# Machine-learning estimates for possibly hypothetical materials (not simulated directly)

Calculations on AgScSnS3 [Cmcm] with ML-r2SCAN yield a valence band DOS mass of 1.03 mₑ.

With ML-r²SCAN+rVV10, we obtain for C11H14AgI4AsOS [P-1] a valence band DOS mass of 5.2 mₑ.

Calculations on CsBr<sub>3</sub> [I4/mcm, tetragonal] with ML-r2SCAN yield a valence band DOS mass of 8.2 mₑ.

With ML-r²SCAN+U, we obtain for UV<sub>2</sub>O<sub>6</sub> [C2/m, monoclinic] a valence band DOS mass of 3.77 mₑ.

Calculations on Lu<sub>2</sub>CAt<sub>2</sub> [P-3m1, trigonal] with ML-r²SCAN+rVV10 yield a valence band DOS mass of 1.33 mₑ.

With ML-r²SCAN+rVV10, we obtain for C<sub>4</sub>H<sub>8</sub>Cl<sub>2</sub>GeO<sub>2</sub> [C2/c, monoclinic] a valence band DOS mass of 6.7 mₑ.

Calculations on CuTcO<sub>4</sub> [I4<sub>1</sub>/a, tetragonal] with ML-r²SCAN+U yield a valence band DOS mass of 9.0 mₑ.

With ML-r2SCAN, we obtain for FrBrF4 [Immm] a valence band DOS mass of 9.4 mₑ.

With ML-r2SCAN, we obtain for SnOS [P2/m] a valence band DOS mass of 2.94 mₑ.

With ML-r²SCAN+rVV10, we obtain for Tl4GeS4 [P-42m] a valence band DOS mass of 1.98 mₑ.

Calculations on Mg<sub>4</sub>Ag<sub>2</sub>SO<sub>2</sub>F<sub>10</sub> [P6<sub>3</sub>/m, hexagonal] with ML-r2SCAN yield a valence band DOS mass of 16.0 mₑ.

With ML-r2SCAN, we obtain for BaZrGaI<sub>3</sub>O<sub>12</sub> [Cmcm, orthorhombic] a valence band DOS mass of 5.1 mₑ.

Calculations on ZnMg<sub>3</sub>O<sub>4</sub> [Pmmm, orthorhombic] with ML-r2SCAN yield a valence band DOS mass of 3.42 mₑ.

Calculations on SrCaAg<sub>2</sub>Bi<sub>2</sub>F<sub>12</sub> [P-1, triclinic] with ML-r2SCAN yield a valence band DOS mass of 15.8 mₑ.

With ML-r²SCAN+rVV10, we obtain for Na<sub>2</sub>Li<sub>2</sub>TeSe [P4mm, tetragonal] a valence band DOS mass of 2.68 mₑ.

With ML-r2SCAN, we obtain for Bi<sub>6</sub>NpO<sub>12</sub> [R-3, rhombohedral] a valence band DOS mass of 18.8 mₑ.

Calculations on RbNa2Pb2Br7 [I4/mmm] with ML-r²SCAN+rVV10 yield a valence band DOS mass of 0.88 mₑ.

Calculations on Sr<sub>6</sub>Sb<sub>3</sub>As [P2<sub>1</sub>/c, monoclinic] with ML-r²SCAN+rVV10 yield a valence band DOS mass of 2.48 mₑ.

Calculations on BaCaZr<sub>2</sub>O<sub>6</sub> [Imm2, orthorhombic] with ML-r2SCAN yield a valence band DOS mass of 4.4 mₑ.

Calculations on Ag3Na5Br8 [R-3m] with ML-r²SCAN+rVV10 yield a valence band DOS mass of 4.5 mₑ.

Calculations on Li3CrO4Br [P-43m] with ML-r2SCAN yield a valence band DOS mass of 16.5 mₑ.

Calculations on KIn<sub>3</sub>Se<sub>5</sub> [P1, triclinic] with ML-r²SCAN+rVV10 yield a valence band DOS mass of 2.12 mₑ.

With ML-r²SCAN+rVV10, we obtain for SrIn<sub>4</sub>Se<sub>7</sub> [Pmn2<sub>1</sub>, orthorhombic] a valence band DOS mass of 2.72 mₑ.

Calculations on Na<sub>2</sub>HfH<sub>6</sub> [P-62m, hexagonal] with ML-r2SCAN yield a valence band DOS mass of 3.21 mₑ.

Calculations on Ba3As(BS3)3 [R-3] with ML-r²SCAN+U yield a valence band DOS mass of 5.1 mₑ.

Calculations on Sr<sub>2</sub>GeS<sub>3</sub> [C2/c, monoclinic] with ML-r²SCAN+rVV10 yield a valence band DOS mass of 4.5 mₑ.

With ML-r²SCAN+rVV10, we obtain for C<sub>9</sub>Cl<sub>9</sub>Br<sub>3</sub> [P2<sub>1</sub>, monoclinic] a valence band DOS mass of 7.7 mₑ.

With ML-r²SCAN+U, we obtain for LaMn(ReO<sub>3</sub>)<sub>2</sub>Cl [P-1, triclinic] a valence band DOS mass of 9.6 mₑ.

With ML-r²SCAN+U, we obtain for NaIn<sub>2</sub>VF<sub>6</sub> [R-3m, rhombohedral] a valence band DOS mass of 11.7 mₑ.

Calculations on Rb<sub>2</sub>Pt<sub>3</sub>LaS<sub>6</sub> [Fmmm, orthorhombic] with ML-r2SCAN yield a valence band DOS mass of 3.33 mₑ.

Calculations on KCaI<sub>3</sub> [Cmcm, orthorhombic] with ML-r²SCAN+rVV10 yield a valence band DOS mass of 2.19 mₑ.

With ML-r2SCAN, we obtain for Al<sub>2</sub>SeS<sub>2</sub>N<sub>2</sub> [Pna2<sub>1</sub>, orthorhombic] a valence band DOS mass of 2.07 mₑ.